Learned estimates of DFT results for real and hypothetical materials (not calculations).

Formula & Space group & Case & Functional & Ionization energy [eV] \\
\hline
Ru11ReO47Br(001) surface & No. 1 & from the bulk band edges & ML-DFT (r2SCAN) & 8.1 \\
PbCa2P2(0001) surface & No. 164 & from the bulk band edges & ML-r2SCAN+rVV10 & 3.4 \\
ZnBi2O4(001) surface & No. 2 & from the bulk band edges & ML-DFT (r2SCAN) & 5.3 \\
LaTaO4 & P-1 & (001) surface, from the bulk band edges & ML-DFT (r2SCAN) & 6.6 \\
Ga4SnO7 & Pmn21 & (210) surface, from the bulk band edges & ML-hybrid DFT (HSE06) & 7.5 \\
AcYSnO5(110) surface & No. 15 & from the bulk band edges & ML-DFT (r2SCAN) & 6.0 \\
HgCrO4(110) surface & No. 141 & from the bulk band edges & ML-hybrid DFT (HSE06) & 8.8 \\
RbGaP2O7(001) surface & No. 14 & from the bulk band edges & ML-hybrid DFT (HSE06) & 8.4 \\
Sc2(HCrO3)3(10-11) surface & No. 176 & from the bulk band edges & ML-hybrid DFT (HSE06) & 6.4 \\
Bi3ScO6(110) surface & No. 10 & from the bulk band edges & ML-hybrid DFT (HSE06) & 5.4 \\
Ge2ON2 & Pmma & (013) surface, from the bulk band edges & ML-DFT (r2SCAN) & 7.1 \\
Bi2Ge2O7 & P21/c & (11-1) surface, from the bulk band edges & ML-hybrid DFT (HSE06) & 6.5 \\
ScBa(O2)2 & C2/m & (100) surface, from the bulk band edges & ML-hybrid DFT (HSE06) & 5.9 \\
Sr3SiO & Pnma & (100) surface, from the bulk band edges & ML-r2SCAN+rVV10 & 1.8 \\
C20H13BrO5(11-1) surface & No. 2 & from the bulk band edges & ML-r2SCAN+U & 5.9 \\
Sc3RhO6(21-34) surface & No. 148 & from the bulk band edges & ML-DFT (r2SCAN) & 4.7 \\
Rb3K3Sn2O3I4(0001) surface & No. 164 & from the bulk band edges & ML-DFT (r2SCAN) & 4.3 \\
Sc2(HPO3)3(10-10) surface & No. 176 & from the bulk band edges & ML-hybrid DFT (HSE06) & 8.6 \\
BaTcF6(1-10) surface & No. 2 & from the bulk band edges & ML-hybrid DFT (HSE06) & 8.7 \\
SbCrO4F(110) surface & No. 12 & from the bulk band edges & ML-hybrid DFT (HSE06) & 9.4 \\
Cr3Rh2O12(11-20) surface & No. 148 & from the bulk band edges & ML-r2SCAN+U & 8.1 \\
vacancy-ordered double perovskite K2SnI6(110) surface & No. 225 & from the bulk band edges & ML-r2SCAN+rVV10 & 6.2 \\
CsNH2(100) surface & No. 11 & from the bulk band edges & ML-r2SCAN+rVV10 & 3.0 \\
BaMnTeF(111) surface & No. 129 & from the bulk band edges & ML-hybrid DFT (HSE06) & 4.2 \\